A fitted model's guesses (not first-principles results)

(010)-oriented Hf15N32Ti4Y18 surface [P222] / an ML model of the study of adsorption in HSE06 (starting from r2SCAN's structures) / adsorption energy of O by HSE06: -2.24 eV
KTaO3 (110) with a Re (0001) overlayer / ML-r2SCAN+rVV10 (remark: this method failed a lab check) / work of separation: 1.28 J/m²
Sc [P63/mmc], dilute Al solute / ML-r²SCAN / heat of solution from its element: -1.02 eV
interface of InGaAs (In content 68.75%) with InGaAs (In content 62.5%), coherently strained to (001)-oriented InP / ML-HSE06+SOC (remark: this method failed a lab check) / electron barrier from the first layer into the second: 0.03 eV
Bi6Ca4O13 [Amm2] / ML-HSE / energy of formation: -1.78 eV per atom
interface of SiGe (Ge content 21.875%) with Ge, coherently strained to (001)-oriented Si0.5Ge0.5 / ML-HSE06+SOC (remark: this method failed a lab check) / hole barrier from the first layer into the second: -0.69 eV
Ti (0001) (P63/mmc)/CdTe (110) (F-43m) interface / ML-r2SCAN+rVV10 with HSE06 band edges (remark: this method failed a lab check) / electron barrier: -0.16 eV
interface of GaSb with InGaP (In content 50%), coherently strained to (110)-oriented InP / ML-HSE06+SOC (remark: this method failed a lab check) / electron barrier from the first layer into the second: -0.36 eV
β-Al1.25In0.25Ga0.5O3/β-Al0.5In0.25Ga1.25O3 on β-Al0.5Ga1.5O3(010) / an ML model of a dielectric-dependent hybrid+SOC (remark: this method failed a lab check) / hole barrier from the first layer into the second: -0.25 eV
amorphous In24Ge10Se66 / ML-r2SCAN+rVV10 (remark: a learned potential made the glass) / density: 5.03 g/cm³
CaMg2Pd2Ta2 [Ama2] / ML-r²SCAN / energy of formation: -0.26 eV per atom
non-crystalline Al2O3-SiO2-Ta2O5-Sc2O3 (42.5 mol% SiO2, 6.3 mol% Ta2O5 and 2.4 mol% Sc2O3, balance Al2O3) / ML-r²SCAN (remark: a learned potential made the glass) / formation energy: -3.06 eV/atom
GdTaO4 (010) (P2/c)/Pb2ZrTiO6 (110) (I4mm) [perovskite (100)] stack / ML-r2SCAN+rVV10 with HSE06 band edges (remark: 4f levels left out) / valence offset (film less substrate): -1.90 eV
amorphous Ge38Ta8Te42Se12 / ML-r2SCAN+D3 (remark: a learned potential made the glass) / formation energy: -0.09 eV/atom
Ge7Se8Sn [R3m] / ML-r2SCAN+rVV10 / mean linear thermal expansion at 300 K: 11.5 ppm/K
non-crystalline Si0.91La0.05Sr0.04O0.99N0.63 / ML-r²SCAN (remark: a learned potential made the glass) / formation energy: -2.15 eV/atom